formula  space group  theory  E_f [eV atom⁻¹]
KNiCoF6  P312  ML-r2SCAN+U  -2.4